Estimated by a model fitted to DFT

## monoclinic ZrO2 (P21/c), complex formed by Ca at the Zr position and an interstitial vanadium atom
ML-estimated DFT-HSE06 results
remark: shallow levels aren't counted
transition level ε(1+/0) measured from the VBM: 2.77 eV

## 4H-SiC (P63mc), Se on C's site next to interstitial O
estimated DFT-HSE06 results
association energy ((Se_C–O_i)^2+ from Se_C^2+ + O_i^0, positive if bound): -0.03 eV

## monoclinic HfO2 (P21/c), Ag–Lu complex (AgHf–LuHf)
surrogate DFT-HSE06 results
remark: shallow levels aren't counted
transition level ε(0/1−) measured from the VBM: 0.82 eV

## hexagonal BN, Mo–N complex (MoB–NB)
ML-estimated DFT-HSE06 results
association energy (neutral pair from neutral constituents, positive if bound): 1.43 eV

## monoclinic ordered Hf0.5Zr0.5O2 (Pc), N–Y complex (NO–YHf), ordered mixed crystal
ML-DFT-HSE06 results
association energy ((N_O–Y_Hf)^1+ from N_O^2+ + Y_Hf^1-, positive if bound): 0.44 eV

## wurtzite GaN (P63mc), As on N's site next to Hf on Ga's site
estimated DFT-HSE06 results
association energy ((As_N–Hf_Ga)^2+ from As_N^1+ + Hf_Ga^1+, positive if bound): -0.53 eV

## alpha-Al2O3 (R-3c), Ca on Al's site next to Li on Al's site
ML-predicted DFT-HSE06 results
remark: shallow levels aren't counted
transition level ε(2−/3−) measured from the VBM: 2.53 eV